ML estimates for materials that may not exist (not calculations).

According to ML-r2SCAN+rVV10, ordered Rb<sub>0.75</sub>K<sub>0.25</sub>GaO<sub>2</sub> [#19] has an electron effective mass of 0.39 electron masses.
According to ML-r²SCAN, K2SbCl5·H2O [Pnma] has an electron effective mass of 1.59 electron masses.